Properties predicted by machine learning for possibly hypothetical materials (not first-principles results):

Within an ML model of a dielectric-dependent hybrid + SOC, the junction between β-(AlxIn1−x)2O3 (x = 0.75) and β-Ga2O3 on a (−201) β-Al0.75Ga1.25O3 substrate (remark: this method failed a lab check) is found to have a conduction band offset Ec(β-Ga2O3) − Ec(β-Al1.5In0.5O3) of -0.9 eV.